Surrogate-model predictions

ML-estimated r²SCAN+rVV10 predicts that LaRu2(111) [Fd-3m]/ErMg(111) [Pm-3m] has a work of separation of 3.04 J/m².

ML-estimated r²SCAN+rVV10 predicts that P63/mmc Ti(10-11) on Pnma PtGe(001) has a work of separation of 3.87 J/m².

ML-estimated r²SCAN+rVV10 gives Fm-3m TbAs(100) on R-3m Y2C(0001) a work of separation of 1.93 J/m².

ML-estimated r²SCAN+rVV10 predicts that NbAu2(10-10) [P6/mmm]/RuGa2(111) [Fddd] (remark: this method failed a lab check: work of separation) has a work of separation of 3.54 J/m².

ML-estimated r²SCAN+rVV10 predicts that Zr5Ge3(0001) [P6_3/mcm]/SrZn2As2(0001) [P-3m1] (remark: this method failed a lab check: work of separation) has a work of separation of 2.17 J/m².

ML-estimated r²SCAN+rVV10 predicts that Al(111) [Fm-3m]/TaIr3(111) [Pm-3m] has a work of separation of 4.93 J/m².

ML-estimated r²SCAN+rVV10 predicts that ZrH2(101) [I4/mmm]/TaS3(10-1) [P2_1/m] has a work of separation of 1.07 J/m².

ML-estimated r²SCAN+rVV10 gives Cmcm Pd3S(110) on I4/m Ti5Te4(100) a work of separation of 1.85 J/m².

ML-estimated r²SCAN+rVV10 predicts that Pmmn Cu3Al(100) on P-31m PbSb2O6(10-11) (remark: this method failed a lab check: work of separation) has a work of separation of 1.82 J/m².

ML-estimated r²SCAN+rVV10 predicts that VRh3(111) [Pm-3m]/Rb2S(111) [Fm-3m] (remark: this method failed a lab check: work of separation) has a work of separation of 0.53 J/m².

ML-estimated r²SCAN+rVV10 gives P4/nmm ThOS(001) on I41/amd BaCu2O2(001) a work of separation of 1.1 J/m².

ML-estimated r²SCAN+rVV10 predicts that RuO2(110) [P4_2/mnm]/Sb(0001) [R-3m] has a work of separation of 0.97 J/m².

ML-estimated r²SCAN+rVV10 gives B-terminated Mo2B(001) covered by Ni(111) (remark: this method has passed no lab check, and failed one on pairs that react) a work of separation of 4.69 J/m².

ML-estimated r²SCAN+rVV10 gives TiH2(101) [I4/mmm]/GaP(100) [F-43m] (remark: this method failed a lab check: work of separation) a work of separation of 1.71 J/m².

ML-estimated r²SCAN+rVV10 predicts that TiH2(112) [I4/mmm]/Mo2GaC(0001) [P6_3/mmc] has a work of separation of 3.43 J/m².

ML-estimated r²SCAN+rVV10 predicts that Ir(111) [Fm-3m]/Ba3V2O8(0001) [R-3m] (remark: this method failed a lab check: work of separation) has a work of separation of 0.57 J/m².

ML-estimated r²SCAN+rVV10 gives Ir2P(110) [Fm-3m]/BiNbO4(010) [Pnna] (remark: this method failed a lab check: work of separation) a work of separation of 0.74 J/m².

ML-estimated r²SCAN+rVV10 predicts that Ag(100) [Fm-3m]/LaOCl(001) [P4/nmm] (remark: this method failed a lab check: work of separation) has a work of separation of 0.46 J/m².

ML-estimated r²SCAN+rVV10 gives Mo3Ga(111) [Pm-3n]/Ti2GaN(0001) [P6_3/mmc] a work of separation of 4.44 J/m².

ML-estimated r²SCAN+rVV10 predicts that P42/mnm MoO2(101) on P6/mmm YGa2(0001) has a work of separation of 3.32 J/m².

ML-estimated r²SCAN+rVV10 gives LaMg2(100) [Fd-3m]/MgSiAs2(101) [I-42d] (remark: this method failed a lab check: work of separation) a work of separation of 1.87 J/m².

ML-estimated r²SCAN+rVV10 gives NbP(001) [I4_1md]/TiTe2(0001) [P-3m1] a work of separation of 2.15 J/m².

ML-estimated r²SCAN+rVV10 predicts that CrO2(100) [P4_2/mnm]/Cu2GeTe3(010) [Imm2] has a work of separation of 0.85 J/m².

ML-estimated r²SCAN+rVV10 gives Pnma Ni2Ge(101) on Immm Ti3B4(001) a work of separation of 3.85 J/m².

ML-estimated r²SCAN+rVV10 gives Ni3Se2(10-11) [R32]/LaSeF(10-10) [P6_3/mmc] (remark: this method failed a lab check: work of separation) a work of separation of 0.58 J/m².

ML-estimated r²SCAN+rVV10 predicts that BaNb4O6(100) [P4/mmm]/Ag(100) [Fm-3m] has a work of separation of 2.06 J/m².

ML-estimated r²SCAN+rVV10 predicts that TiAl(101) [P4/mmm]/HfO2(100) [Pca2_1] (remark: this method failed a lab check: work of separation) has a work of separation of 1.96 J/m².

ML-estimated r²SCAN+rVV10 predicts that Ta2C(0001) [P-3m1]/Li2O(111) [Fm-3m] (remark: this method failed a lab check: work of separation) has a work of separation of 1.99 J/m².

ML-estimated r²SCAN+rVV10 predicts that PdSi(111) covered by CuZn(110) (remark: this method has passed no lab check, and failed one on pairs that react) has a work of separation of 2.38 J/m².

ML-estimated r²SCAN+rVV10 predicts that Fm-3m Pt(100) on Cmcm Pd3Te2(010) has a work of separation of 3.1 J/m².

ML-estimated r²SCAN+rVV10 predicts that BaMg2Sb2(0001) [P-3m1]/HgCdO2(11-1) [C2/m] has a work of separation of 1.18 J/m².

ML-estimated r²SCAN+rVV10 predicts that P63/mmc Ta3AlC2(0001) on Fm-3m KF(100) (remark: this method failed a lab check: work of separation) has a work of separation of 0.42 J/m².